These calculated values have been blurred a little, so none is exact

Compound  Space group  Case  Theory  Remark  Result
orthorhombic NiSi  -  diffusion of the Ti_Ni-V_Ni complex  approximate DFT-r2SCAN  The lowest form has the vacancy as far from the guest as the definition allows, so they may repel, and be kept together only by the definition  migration energy (Em) parallel to [0 1 0] 1.93 eV
β-Si3N4  -  diffusion of the P_N-V_N complex, q = +1  approximate DFT-r2SCAN  At the highest saddle the closed shell isn't the lowest electronic state  migration energy (Em) parallel to [0 0 1] 5.27 eV
BAs  F-43m  Se migration by the vacancy mechanism, zinc-blende, on As's site, paired with a vacancy of As, charge 0  approximate DFT-HSE06  In r2SCAN the search met a form with two or more host atoms on other elements' sites, 4.9 eV under the path's top; The r2SCAN search in 64 sites also met a path whose top is at only about 6.1 eV; The program warned of unstable_filling at the lowest form or on the highest hop, so an electronic state may not be the lowest; At the highest saddle the closed shell isn't the lowest electronic state  migration barrier for 3D diffusion 6.14 eV
rhombohedral YOF  -  diffusion of the Ca_Y-V_Y complex, q = -4  approximate DFT-r2SCAN  The guest and the vacancy have formal charges of one sign, so they may repel, and be kept together only by the definition  barrier to migration along the (0 0 1) plane 2.91 eV
hexagonal La2O3  -  diffusion of interstitial indium, q = +1  approximate DFT-r2SCAN  -  barrier to migration along the (0 0 1) plane 0.95 eV
bixbyite In2O3  -  diffusion of the F_O-V_O complex, q = +3  approximate DFT-r2SCAN  The guest and the vacancy have formal charges of one sign, so they may repel, and be kept together only by the definition  migration barrier for 3D diffusion 1.18 eV
Y3Al5O12  Ia-3d  Si migration by the interstitial mechanism, garnet, charge +2  approximate DFT-r2SCAN  1 of the search's elastic bands or relaxations gave no result, which could hide a lower path; In r2SCAN a form with the displaced host atom further from the guest, or the host further rearranged, lies up to 0.4 eV below the lowest compact form  migration barrier for 3D diffusion 1.52 eV
wurtzite BeO  -  diffusion of interstitial platinum, q = +2  approximate DFT-HSE06  -  migration barrier for 3D diffusion 1.19 eV